Task: estimate the ML-r²SCAN+rVV10 with HSE06 band edges result for the BaO-terminated cubic perovskite-type BaZrO3(001)–W(110) interface.
Answer: n-type barrier height 0.88 eV

Q: What does ML-r²SCAN+rVV10 with HSE06 band edges give for the bixbyite-type Y2O3(110)–Ir(001) interface?
A: The n-type barrier height is 2.71 eV.

Task: estimate the ML-r²SCAN+rVV10 with HSE06 band edges result for the orthorhombic perovskite-type CaTiO3(001)–CuZn(110) interface.
Answer: n-type barrier height 0.27 eV

Task: estimate the ML-r²SCAN+rVV10 with HSE06 band edges result for Be(0001) on CaF2(110) (fluorite structure).
Answer: n-type barrier height 4.43 eV

Q: What does ML-r²SCAN+rVV10 with HSE06 band edges give for the Sr-terminated orthorhombic perovskite-type SrZrO3(010)–Cu(001) interface?
A: The n-type barrier height is 1.88 eV.

Q: What does ML-r²SCAN+rVV10 with HSE06 band edges give for the berlinite-type GaPO4(01−12)–Mo(110) interface?
A: The n-type barrier height is 2.47 eV.

Task: estimate the ML-r²SCAN+rVV10 with HSE06 band edges result for the TiO2(101) (anatase type)–Pd(111) interface.
Answer: n-type barrier height 0.46 eV

Task: estimate the ML-r²SCAN+rVV10 with HSE06 band edges result for the wurtzite-type BeO(10−10)–Pb(001) interface.
Answer: n-type barrier height 5.03 eV

Q: What does ML-r²SCAN+rVV10 with HSE06 band edges give for the orthorhombic perovskite-type LaGaO3(100)–Ni(111) interface?
A: The n-type barrier height is 2.10 eV.

Task: estimate the ML-r²SCAN+rVV10 with HSE06 band edges result for Cu(111) on SrF2(110) (fluorite structure).
Answer: n-type barrier height 4.25 eV

Task: estimate the ML-r²SCAN+rVV10 with HSE06 band edges result for the cubic perovskite-type KTaO3(110)–Cr(110) interface.
Answer: n-type barrier height -0.35 eV

Task: estimate the ML-r²SCAN+rVV10 with HSE06 band edges result for the C(001) (diamond type)–CuAu(101) interface.
Answer: n-type barrier height 4.48 eV